Neural-network predictions for real and hypothetical materials.

Crystal; Symmetry; Case; Theory; Remark; Result
orthorhombic As₂O₅(101) on orthorhombic InVO₄(010); -; -; ML-r2SCAN+rVV10 with HSE06 band edges; -; barrier height for holes going from As₂O₅ to InVO₄ 0.48 eV
Ba₃ReO₇; I4/mmm, no. 139; -; ML-HSE06+SOC; -; electron effective mass 1.92 m_0
Li₂CuSiO₄; Pnma, no. 62; -; ML-r2SCAN+U; -; bulk modulus B0 96 GPa
CaZnO₂; R3̄m, no. 166; -; ML-r2SCAN, quasi-harmonic to first order; -; average linear CTE at 300 K (r2SCAN) 15.3 ppm/K
TiN(001)–scheelite-type SrMoO₄(001) interface; -; -; ML-r2SCAN+rVV10 with HSE06 band edges; -; n-SBH 0.44 eV
GdYAlSbO₇; Imma, no. 74; -; ML-r2SCAN meta-GGA; without LO-TO splitting; maximum zone-center phonon frequency (no LO-TO splitting) 802 cm⁻¹
FeGa2Al; P21/c; Al on Fe's site; ML-HSE06 hybrid DFT; further charges may be stable; (+/0) thermodynamic transition level above the valence band edge 0.51 eV
Co3ZnGa2; P6/mmm; -; ML-r2SCAN+rVV10; -; elastic shear modulus 70 GPa
RbLiCdO₂; C2/m, no. 12; -; ML-r2SCAN and HSE06; -; static dielectric constant ε0 9.7
amorphous SiO2/HfO2 with an oxide layer of 75% Ge and 25% Pm; -; -; ML-r2SCAN meta-GGA; "a learned potential made the glass; this method failed a lab check; the HfO2 is largely crystalline"; ΔVT -0.183 V
Lu₂SnS₅; Pmmn, no. 59; -; ML-r2SCAN meta-GGA; -; electron effective mass 0.42 m_0
a-(SiO2)0.813(La2O3)0.071(BaO)0.088(K2O)0.027; -; -; ML-r2SCAN with HSE06's shift; "a learned potential made the glass; this method failed a lab check"; predicted Tauc gap energy ET 6.51 eV
RhVO₄; P2/c, no. 13; -; ML-r2SCAN meta-GGA; -; effective mass of holes 1.74 m_0
WRu27Si26; Pm-3m; -; ML-r2SCAN meta-GGA; -; predicted bandgap energy 0.00 eV
KAgMo₃Se₁₈; P3̄, no. 147; -; ML-r2SCAN meta-GGA; -; formation energy per atom -0.39 eV per atom
Ta₂AgAl₃; P6₃/mmc, no. 194; -; ML-r2SCAN meta-GGA; -; formation energy per atom -0.29 eV per atom
LiCd₂GaS₄; I4̄2m, no. 121; (102) slab; ML-r2SCAN+rVV10; -; ionisation energy 6.29 eV
Nb(110)–Li-terminated γ-LiAlO2-type LiAlO₂(101) interface; -; -; ML-r2SCAN+rVV10 with HSE06 band edges; -; n-SBH 1.65 eV
IrGa contact on BeTe(001); -; -; ML-r2SCAN meta-GGA; -; interfacial energy per unit area (γ_int) 0.79 J m⁻²
Aem2 Ta3S2(010) on P63/mmc MoS2(0001); -; -; ML-r2SCAN+rVV10 with HSE06 band edges; this method failed a lab check; n-SBH 0.69 eV
Rh₂WO₆; Pnma, no. 62; -; ML-r2SCAN meta-GGA; -; predicted bandgap energy 0.69 eV
Ti(101̄1)/antimonene monolayer junction; -; -; ML-r2SCAN+rVV10 with HSE06 band edges; this method failed a lab check; n-SBH 1.03 eV
SrZrO₃/Ba₀.₅Sr₀.₅TiO₃ heterojunction, strained to SrTiO₃ (001); -; -; an ML model of a dielectric-dependent hybrid+SOC; this method failed a lab check; barrier height for holes going from SrZrO₃ to Ba₀.₅Sr₀.₅TiO₃ -0.79 eV
Co(0001)/ZrS₂ monolayer junction; -; -; ML-r2SCAN+rVV10; -; unrelaxed separation energy per unit area 1.44 J m⁻²
ZrSbN; P4/nmm; (001) surface; an ML model of the study of adsorption in HSE06+D4 (starting from r2SCAN+rVV10's structures); -; HSE06-D4 adsorption energy of CO -0.41 eV
silicon niobium tantalum yttrium oxide glass (Si₀.₅₅Nb₀.₂₂Ta₀.₁₈Y₀.₀₅O₂.₁₇₅); -; -; ML-r2SCAN+rVV10; a learned potential made the glass; E_form -2.97 eV per atom
ZrPd₃; Pmmn, no. 59; (100) slab; ML-r2SCAN+rVV10; -; vacuum work function 4.60 eV
double perovskite Ca₂InTaO₆; -; -; ML-r2SCAN meta-GGA; -; predicted bandgap energy 4.68 eV
orthorhombic YSi(010)/tetragonal BaMoO₄(001); -; -; ML-r2SCAN+rVV10; this method failed a lab check; work of separation (WoS) 1.18 J m⁻²
MnCu₁₅Ni₂Ag₂Pd₂; P4/mmm, no. 123; -; ML-r2SCAN meta-GGA; -; bulk modulus B0 156 GPa
a-Al₂O₃/Zr₃Mg interface; -; -; ML-r2SCAN meta-GGA; a learned potential made the glass; unrelaxed interfacial separation energy per unit area 2.35 J m⁻²
amorphous Nb0.6Si0.4O2.3 on Si; -; -; ML-r2SCAN with hybrid band edges; "a learned potential made the glass; this method failed a lab check"; conduction band offset (CBO, Nb₀.₆Si₀.₄O₂.₃ minus Si) 0.49 eV